All results below come from a machine-learned surrogate that estimates what the named method would give; none is a calculation or measurement. Some random noise has been added.

What does ML-estimated r2SCAN+rVV10 give for the interfacial work of separation (both surfaces relaxed, impurity retained by the one that binds it more strongly) of Os(0001) on tetragonal zirconia-type ZrO₂(101) with hydrogen impurities at 2.2e14 cm⁻² trapped beneath the film (remark: this method failed a lab check: a work of adhesion's change between two substrates)? 1.6 J/m^2.
Turning to P on O's site next to Te on O's site in rutile TiO2 (P42/mnm), the ML-estimated HSE06 binding energy (positive if they attract) (between neutral defects) amounts to 0.02 eV.
For TaSi₂(112̄1) covered first with nitrogen at a coverage of 1/3 ML and then with CuZn(110) (remark: this method has passed no lab check, and failed one on pairs that react), the work of separation after relaxation at the ML-estimated r2SCAN+rVV10 level of theory is 1.67 J/m^2.
Entry for a film of TiAl(101) on Ti-ended Ti₂SnC(0001) with sulfur at 0.40 monolayer coverage at the interface (remark: this method has passed no lab check, and failed one on pairs that react): ML-estimated r2SCAN+rVV10 work of separation (relaxed, with the impurity staying on whichever surface gives the lower energy) = 2.0 J/m^2.
Q: What is the ML-estimated HSE06 binding energy Eb (energy cost of separating the pair) for neutral defects for a complex of a Ni interstitial defect and substitutional Fe (Niᵢ–Fe_Ge) in diamond-cubic Ge? A: 1.80 eV.
For reference, the ML-estimated HSE06 overall cluster binding energy (all species neutral, positive when more stable than the fully separated parts) for the dopant-decorated vacancy P2CV in Ge is 2.9 eV.
The table lists the ML-estimated HSE06 binding energy (positive if they attract) (between neutral defects) for a nearest-neighbor S_C–Pt_Si pair in 4H-silicon carbide as 3.8 eV.
Density functional theory with ML-estimated HSE06 puts the binding energy (positive if they attract) (between neutral defects) for a defect pair of Cu on the Al site and Ru on the Al site (CuAl–RuAl) in theta-Al$_2$O$_3$ at 1.2 eV.
Note that the ML-estimated r2SCAN segregation energy (best interface site versus semiconductor bulk, negative values favour pile-up) for substitutional carbon where NbAl₃ (D022) meets Si(111) (remark: an idealized interface) is -0.76 eV.
Checked the ML-estimated r2SCAN bulk-to-interface segregation energy for beryllium on a host lattice site at the boundary between SiGe(001) and a film of V₃Ge (remark: an idealized interface) and got -0.93 eV.
The entry for aluminum at an interstitial site attached to a complex of one vacancy and one Be on adjoining lattice sites in Si (remark: all defects neutral) records the ML-estimated HSE06 interstitial-to-cluster binding energy as about 5.2 eV.
The predicted work of separation (relaxed separated slabs minus the joined interface, per unit area, with the impurity on its preferred side) for tungsten carbide-type TaN(101̄0) covered first with 1.4e15 atoms/cm² of nitrogen and then with TiN(001) (remark: not checked against measurements), using ML-estimated r2SCAN, is 0.17 J/m^2.
The ML-estimated r2SCAN prediction for the relaxed work of adhesion of a film of Sb(0001) on SrF₂(111) with silicon at an areal density of 5.4 nm^-2 at the interface (remark: not checked against measurements) is about 0.0 J/m^2.
Density functional theory with ML-estimated r2SCAN puts the work of separation for the TiN(001)/polar orthorhombic hafnia-type HfO₂(100) interface after the addition of an amount of fluorine equivalent to 1/3 ML (remark: not checked against measurements) at about 0.69 J/m^2.
The ML-estimated HSE06 data give the binding energy (positive if they attract) (between neutral defects) for the Bi-Ru pair (Bi_Ge–Ruᵢ) in zinc blende SiGe (F4̄3m, ordered alloy phase) as 0.2 eV.
In the ML-estimated HSE06 description of a pair made of a germanium atom occupying a zinc lattice site and a sulfur atom occupying a tellurium lattice site (GeZn–STe) in ZnTe, the binding energy (positive if they attract) (between neutral defects) is about 0.3 eV.
If ML-estimated r2SCAN is used for a substitutional tellurium atom at the CaGe/Ge(110) interface (remark: an idealized interface), the resulting best-site segregation energy (interface minus semiconductor interior) is about -1.8 eV.
Next is the Zr–vacancy complex (Zr_Ge–V_Ge) in zinc-blende SiGe (F-43m, ordered alloy structure), where ML-estimated HSE06 puts the E_bind for neutral defects (positive if bound) at about 2.66 eV.
